A fitted model's guesses for materials that may not exist:

ML-r²SCAN+rVV10 predicts that the 1L-GeSe/Ti(10-11) interface has a unrelaxed work of separation of 5.0 J/m². ML-DFT-r2SCAN gives cubic YSe2 [Pa-3] (at 300 K) an isotopically pure lattice thermal conductivity of 1.7 W/(m K). ML-DFT-r2SCAN gives a Co3Au electrode on a-Al2O3, with 2 interfacial O atoms per nm² (remark: a learned potential made the glass) a unrelaxed work of separation of 1.5 J/m². ML-DFT-r2SCAN gives a rhombohedral In15Cu14AgHg7S37(01-12) slab [R-3m] a surface energy of 0.4 J/m2. ML-r²SCAN+rVV10 predicts that amorphous Fe53Ba47 oxide (remark: a learned potential made the glass) has a formation energy of -2.5 eV/atom. ML-r²SCAN with HSE06 band edges predicts that the MgCu2/AlGaAs2(001) contact (remark: this method failed a lab check) has an electron barrier of 0.8 eV. ML-r²SCAN+rVV10 gives I41/amd SrCu2O2(100)/I-42d CuGaSe2(110) (remark: this method failed a lab check) a work of separation of 0.9 J/m². ML-r²SCAN+rVV10 with HSE06 band edges gives the P4/nmm PbClF(001)/P63/mmc WS2(0001) interface a valence offset (film less substrate) of -2.7 eV. ML-r²SCAN+rVV10 with HSE06 band edges gives the 1L-GaS/graphite interface (remark: this method failed a lab check) an electron barrier of 1.0 eV. ML-DFT-r2SCAN predicts that HfCr3Fe12 [P4/mmm] has a formation energy of 0.1 eV/atom. ML-HSE06 with spin–orbit coupling predicts that the Ge0.28125Si0.71875–MgSe heterointerface, pseudomorphic on Ge(110) (remark: this method failed a lab check) has a hole barrier from the first layer into the second of 1.9 eV. ML-DFT-r2SCAN gives the neutral Ca vacancy (V(Ca)) in hexagonal CaZnGe [P63mc] (Ca-rich) a formation energy of 2.4 eV. ML-r²SCAN with HSE06's shift predicts that amorphous Ge32Sb12Se46Te10 (remark: a learned potential made the glass; this method failed a lab check) has an estimated Tauc gap of 1.0 eV. ML-r²SCAN on a learned potential's paths gives migration of the O vacancy in hexagonal CaIn12O19 [P63/mmc] (ion charge: -2, path: the easiest) a migration barrier of 0.9 eV. ML-DFT-r2SCAN gives orthorhombic Ni6PdCu5 [Immm] a resistivity at 300 K of 5 μΩ cm. ML-DFT-HSE06 gives Rb4CsF5 [I4/m] an estimated band gap of 7.5 eV.